Wherever a method is named below, the value is a machine-learned estimate of what it would give, not a calculation or measurement. Some random noise has been added.

For the Mo(110)-on-C-ended ζ-Fe2N-type W2C(110) interface carrying a sheet density of 1.1e15 H atoms per cm² (remark: this method has passed no lab check, and failed one on pairs that react), the impurity-modified work of separation expected from ML-predicted r2SCAN+rVV10 is 2.7 J/m2.
If ML-predicted r2SCAN is used for In(101) on TeO2(101) (paratellurite structure) with Si at a dose of 1.3e15 cm^-2 trapped beneath the film (remark: not checked against measurements), the resulting interfacial work of separation (both surfaces relaxed, impurity retained by the one that binds it more strongly) is about 0.8 J/m².
In this work, the neutral-state binding energy for the first-neighbour pair formed by one Te atom in place of a host O atom and an extra Mn atom between lattice sites in Si2N2O at the ML-predicted HSE06 level is 0.2 eV.
The film-substrate work of separation (including relaxation, with the impurity remaining on the surface where it is more stable) obtained with ML-predicted r2SCAN for the Bi(0001)/MnP-type NiSi(111) stack with B at 12.3 atoms per nm² between the layers (remark: not checked against measurements) is about 0.47 J/m².
Evaluating the interfacial segregation energy (energy at the preferred interface site, taking the semiconductor interior as zero) for LaZn on Si(001) with the Sn-on-Si substitution at the interface (remark: an idealized interface) with ML-predicted r2SCAN gives -1.0 eV.
If you need the relaxed interfacial work of separation for Ti2N(111) (anti-rutile structure) covered first with N at a coverage of 0.75 ML and then with Nb(110) (remark: not checked against measurements), ML-predicted r2SCAN gives 2.83 J/m².
For reference, the ML-predicted HSE06 neutral complex binding energy for one Al atom in place of a host Ga atom and an empty Ga lattice site in adjacent positions in the zinc-blende GaAs lattice is about 0.5 eV.
The interfacial work of separation that ML-predicted r2SCAN assigns to TiN(001) on C-ended ζ-Fe2N-type W2C(110) with a sheet density of 8.8e14 N atoms per cm² between them (remark: not checked against measurements) is 1.5 J/m².
Evaluating the segregation energy (energy change on moving the dopant from inside the semiconductor to its most stable interface site) for an interstitial Nb atom located at the SiGe(001)/Cr boundary (remark: an idealized interface) with ML-predicted r2SCAN gives -2.9 eV.
The ML-predicted r2SCAN+rVV10 functional places the impurity-modified work of separation for Co(0001) deposited over B at a dose of 1.2e15 cm^-2 on Ta3N5(011) (pseudobrookite structure) (remark: this method failed its lab check) at 2.3 J/m2.
ML-predicted r2SCAN bulk-to-interface transfer energy (dopant energy at the best interface site minus that in the semiconductor) for the Co/Ge(110) interface with Al substituting for Ge (remark: an idealized interface): -1.3 eV.
